Surrogate-model predictions

{"formula": "orthorhombic SiS2(110) with a spinel MgSc2S4(100) overlayer", "xc": "ML-r2SCAN+rVV10", "work of separation [J/m²]": 0.2}
{"formula": "tetragonal ZrSiSe(001) with an orthorhombic Ta3S2(010) overlayer", "xc": "ML-r2SCAN+rVV10", "work of separation [J/m²]": 0.3}
{"formula": "P21/m TaS3(10-2) on P-3m1 Sm2O2S(0001)", "xc": "ML-r2SCAN+rVV10", "remark": "this method failed a lab check: work of separation", "work of separation [J/m²]": 0.4}
{"formula": "rhombohedral Bi(0001) with a L12 VRh3(100) overlayer", "xc": "ML-r2SCAN+rVV10", "work of separation [J/m²]": 2.4}
{"formula": "rhombohedral B6As(10-11) with a CsCl-type TbZn(110) overlayer", "xc": "ML-r2SCAN+rVV10", "remark": "this method failed a lab check: work of separation", "work of separation [J/m²]": 3}
{"formula": "hexagonal Be(0001) with a tetragonal Ir3Si(110) overlayer", "xc": "ML-r2SCAN+rVV10", "work of separation [J/m²]": 5.4}
{"formula": "rhombohedral CdCN2(01-12) with a hexagonal Ru(10-10) overlayer", "xc": "ML-r2SCAN+rVV10", "remark": "this method failed a lab check: work of separation", "work of separation [J/m²]": 1.5}
{"formula": "orthorhombic W2C(101) with a 1T-PdTe2(0001) overlayer", "xc": "ML-r2SCAN+rVV10", "work of separation [J/m²]": 2.7}